Formula  Symmetry  System  Method  Remark  Result
ScCoH3  Pm-3m  -  ML-r2SCAN+rVV10  -  formation energy -0.44 eV atom⁻¹
two-layer Bi2Te2Se  -  -  ML-r2SCAN+rVV10  this method failed a lab check  reversible work of separation per unit interface area 0.294 J m⁻²
hexagonal LaSeF(0001) grown on zinc-blende ZnTe(111)B  -  -  ML-r2SCAN+rVV10  this method failed a lab check  work of separation (WoS) 0.85 J m⁻²
PtSi/O-terminated diamond(111)  -  -  ML-r²SCAN  -  γ_int -4.16 J m⁻²
amorphous Hf81Ta19 oxide  -  -  ML-r2SCAN with HSE06's shift  a learned potential made the glass; this method failed a lab check  predicted E_Tauc 5.01 eV
MgWO4  P2/c  -  ML-G0W0 with spin-orbit coupling  -  predicted band gap E_g 5.40 eV
BaCo2(PO4)2·H2O  C2  -  ML-HSE  -  electronic dielectric constant 2.85
Mg3V gate electrode on a-Al2O3, interfacial oxygen 2 nm⁻²  -  -  ML-r²SCAN  a learned potential made the glass; this method failed a lab check  effective work function (EWF) 3.35 eV
trigonal NiTe2(0001) grown on cubic ZnSe(100)  -  -  ML-r2SCAN+rVV10  this method failed a lab check  work of separation (WoS) 0.44 J m⁻²
amorphous Al64Nb25Te11 oxide  -  -  ML-r2SCAN+rVV10  a learned potential made the glass  formation energy per atom -2.87 eV atom⁻¹
AgMoO2(PO4)  P2_1/c  -  ML-HSE  -  predicted band gap E_g 3.30 eV
interface between Cu(111) and rock salt-structured LiF(001)  -  -  ML-r2SCAN+rVV10 with HSE06 band edges  -  Schottky barrier Φ_n 6.43 eV
monoclinic Bi2In4S9(101) with a trigonal AgScSe2(0001) overlayer  -  -  ML-r2SCAN+rVV10 with HSE06 band edges  -  band offset VBM(AgScSe2) − VBM(Bi2In4S9) 1.36 eV
LaYSb2Se3S3  Pnma  interstitial Fe atom (Fe_i), defect formation energy minimized over growth conditions  ML-r2SCAN+rVV10 with HSE06 band edges  further charges may be stable  defect formation energy with E_F halfway between the VBM and CBM 1.39 eV
AgI  P63mc  S on I's site  an ML model of the study of a defect (r2SCAN+rVV10, against HSE06's band edges, with one trapped carrier's self-interaction removed)  further charges may be stable  formation energy of the defect with the Fermi level at mid-gap, under growth conditions that favour it 0.70 eV
YGaAs2Se6  R3m  -  ML-r2SCAN+rVV10  -  predicted band gap E_g 0.47 eV